# Surrogate-model predictions for real and hypothetical materials

compound, symmetry, method, gap slope with pressure [meV/GPa]
lanthanum magnesium platinum oxide La2MgPtO6, "R3, no. 146", ML-r2SCAN meta-GGA, 20